Estimated by a model fitted to DFT

Compound  Space group  Case  Functional  Remark  Result
β-Ga2O3  -  C occupying one Ga site next to Cd at a site normally held by Ga  estimated HSE06  shallow levels aren't counted  ε(+2/+1) above the valence band maximum 0.44 eV
GeO2  -  vacancy-mediated S_O (V_O partner) carrying total charge +2, rutile  estimated HSE06  -  migration enthalpy 2.58 eV
4H-SiC  -  In_C-Sb_Si pair  ML-estimated HSE06  -  Fermi-level-dependent binding energy at mid-gap 0.51 eV
h-BN  P63/mmc  Na substituting for B paired with a vacancy on the B site  surrogate HSE06  shallow levels aren't counted  ε(0/-1) above the valence band maximum 1.85 eV
diamond cubic Si  Fd-3m  Sc substituting for Si beside a Bi atom occupying a Si site  ML-predicted HSE06  shallow levels aren't counted  energy of the +1/0 transition above the valence band top 0.02 eV
zinc-blende SiGe  F-43m  bismuth replacing a silicon atom paired with sulfur at a silicon site, an ordered alloy  ML-estimated HSE06  shallow levels aren't counted  transition level above valence band (+2/+1) 0.32 eV
sinoite (Si2N2O)  -  Nb on Si's site next to Sb on Si's site  surrogate HSE06  shallow levels aren't counted  E_C − ε(+1/0) 3.2 eV
zinc-blende AlAs  -  B substituting for Al next to a Cl_As substitution  ML-estimated HSE06  -  binding energy (positive if they attract) (between neutral defects) 0.51 eV
rhombohedral LaAlO3  -  Zn at a site normally held by La as a nearest neighbour of the Lu_Al substitutional defect  ML-predicted HSE06  shallow levels aren't counted  E(0/-1) − E_VBM 0.76 eV
bixbyite In2O3  -  Ga replacing an In atom paired with a missing In atom  ML-HSE06  shallow levels aren't counted  depth of the 0/-3 level below the CBM 0.44 eV
wurtzite AlN  P63mc  B_Al-Lu_Al complex  surrogate HSE06  shallow levels aren't counted  position of the 0/-1 level above the VBM 5.46 eV
baddeleyite-type HfO2  -  substitutional selenium on the oxygen sublattice next to the oxygen vacancy  ML-estimated HSE06  shallow levels aren't counted  E(0/-1) − E_VBM 5.26 eV